formula; functional; remark; formation energy per atom (ΔEf) [eV per atom]
amorphous Se47As37Ga16; ML-r2SCAN+D3; a learned potential made the glass; -0.20